ML-HSE06 with spin–orbit coupling predicts that the GaAs₁₋ₓPₓ (x = 0.75)/Al₀.₆₂₅Ga₀.₃₇₅As₀.₅₆₂₅P₀.₄₃₇₅ interface, strained to GaAs (001) has a predicted energy gap of Al₀.₆₂₅Ga₀.₃₇₅As₀.₅₆₂₅P₀.₄₃₇₅ of 1.9 eV. ML-HSE06 with spin–orbit coupling predicts that the InₓGa₁₋ₓSb (x = 0.625)/InₓAl₁₋ₓSb (x = 0.5625) interface, strained to AlAs₀.₁₂₅Sb₀.₈₇₅ (001) has a predicted energy gap of In₀.₅₆₂₅Al₀.₄₃₇₅Sb of 0.9 eV. ML-HSE06 with spin–orbit coupling gives the In₀.₂₅Ga₀.₇₅As₀.₀₆₂₅Sb₀.₉₃₇₅/Al₀.₁₂₅Ga₀.₈₇₅As₀.₂₅Sb₀.₇₅ interface, strained to InP (001) a predicted energy gap of Al₀.₁₂₅Ga₀.₈₇₅As₀.₂₅Sb₀.₇₅ of 0.8 eV. ML-HSE06 with spin–orbit coupling gives the ZnSe₁₋ₓTeₓ (x = 0.375)/ZnₓCd₁₋ₓTe (x = 0.8125) interface, strained to ZnTe (001) a predicted energy gap of Zn₀.₈₁₂₅Cd₀.₁₈₇₅Te of 1.8 eV. ML-HSE06 with spin–orbit coupling predicts that the CdTe/HgₓMg₁₋ₓTe (x = 0.5625) interface, strained to In₀.₈₇₅Ga₀.₁₂₅Sb (001) has a predicted energy gap of Hg₀.₅₆₂₅Mg₀.₄₃₇₅Te of 0.9 eV. ML-HSE06 with spin–orbit coupling gives the InₓAl₁₋ₓP (x = 0.1875)/GaP interface, strained to GaAs₀.₁₈₇₅P₀.₈₁₂₅ (001) a predicted energy gap of GaP of 2.1 eV. ML-HSE06 with spin–orbit coupling predicts that the In₀.₁₈₇₅Al₀.₈₁₂₅As₀.₆₈₇₅P₀.₃₁₂₅/Hg₀.₀₆₂₅Cd₀.₉₃₇₅S₀.₇₅Se₀.₂₅ interface, strained to GaAs (001) has a predicted energy gap of Hg₀.₀₆₂₅Cd₀.₉₃₇₅S₀.₇₅Se₀.₂₅ of 1.6 eV. ML-HSE06 with spin–orbit coupling gives the In₀.₉₃₇₅Al₀.₀₆₂₅As₀.₇₅P₀.₂₅/AlAs₁₋ₓSbₓ (x = 0.5) interface, strained to In₀.₁₈₇₅Al₀.₈₁₂₅Sb (001) a predicted energy gap of AlAs₀.₅Sb₀.₅ of 1.0 eV. ML-HSE06 with spin–orbit coupling gives the Zn₀.₅₆₂₅Cd₀.₄₃₇₅S₀.₅₆₂₅Te₀.₄₃₇₅/In₀.₁₈₇₅Ga₀.₈₁₂₅As₀.₆₈₇₅Sb₀.₃₁₂₅ interface, strained to In₀.₃₇₅Al₀.₆₂₅As (001) a predicted energy gap of In₀.₁₈₇₅Ga₀.₈₁₂₅As₀.₆₈₇₅Sb₀.₃₁₂₅ of 0.62 eV. ML-HSE06 with spin–orbit coupling gives the InAs₁₋ₓPₓ (x = 0.8125)/InₓGa₁₋ₓAs (x = 0.875) interface, strained to GaSb (110) a predicted energy gap of In₀.₈₇₅Ga₀.₁₂₅As of 0.23 eV. ML-HSE06 with spin–orbit coupling predicts that the InₓGa₁₋ₓSb (x = 0.4375)/In₀.₆₈₇₅Al₀.₂₅Ga₀.₀₆₂₅P₀.₃₇₅Sb₀.₆₂₅ interface, strained to ZnTe (001) has a predicted energy gap of In₀.₆₈₇₅Al₀.₂₅Ga₀.₀₆₂₅P₀.₃₇₅Sb₀.₆₂₅ of 0.7 eV. ML-HSE06 with spin–orbit coupling predicts that the InₓGa₁₋ₓSb (x = 0.25)/InₓAl₁₋ₓAs (x = 0.75) interface, strained to InP (110) has a predicted energy gap of In₀.₇₅Al₀.₂₅As of 0.9 eV.